Estimates from a network trained on simulations for real and hypothetical materials.

Compound	Method	Mass density [g/cm^3]
amorphous MgO–GeO₂–Y₂O₃–Al₂O₃ (43.1 mol% MgO, 37.1 mol% GeO₂, 12.6 mol% Y₂O₃, 7.2 mol% Al₂O₃)	an ML model of a learned potential	3.88
amorphous Si₀.₅₁Al₀.₃₈La₀.₁₁O₁.₂₈N₀.₃₂	an ML model of a learned potential	3.19
amorphous Ge₁₀Se₉₀	an ML model of a learned potential	4.02
amorphous Al54Si30Sc12Ti4 oxide	an ML model of a learned potential	2.76
amorphous Ga59Sr41 oxide	an ML model of a learned potential	4.27
amorphous As53Sc27Sr15Ti5 oxynitride with 14% N	an ML model of a learned potential	4.09
amorphous SiO₂–Y₂O₃–Sc₂O₃ (62.1 mol% SiO₂, 20.7 mol% Y₂O₃, 17.2 mol% Sc₂O₃)	an ML model of a learned potential	3.61
amorphous Sc₂O₃–SiO₂–Y₂O₃–Al₂O₃ (29 mol% Sc₂O₃, 55.1 mol% SiO₂, 9.4 mol% Y₂O₃, 6.5 mol% Al₂O₃)	an ML model of a learned potential	3.34